Estimates from a network trained on simulations:

* SrBi2O4 [R-3m]: ML-r2SCAN+rVV10 shifted to the HSE06 gap Abbe number 16
* BiNiO3F [P21/c, No. 14]: ML-r2SCAN+U shifted to the HSE06 gap Abbe number 9
* K2Sb4Se7 [P-1, No. 2]: ML-r2SCAN+rVV10 shifted to the HSE06 gap Abbe number 5.0
* In3INb2O8 [P-3m1]: ML-r2SCAN shifted to the HSE06 gap Abbe number 13
* RbCsCu2Br4 [P63mc, No. 186]: ML-r2SCAN+rVV10 shifted to the HSE06 gap Abbe number 26
* Ge12H14Se2I4N2Sn [P21/c, No. 14]: ML-r2SCAN+rVV10 shifted to the HSE06 gap Abbe number 6.1
* InUCl6 [R-3, No. 148]: ML-r2SCAN+rVV10 shifted to the HSE06 gap Abbe number 8
* C16H18SrO10 [P-1, No. 2]: ML-r2SCAN+rVV10 shifted to the HSE06 gap Abbe number 23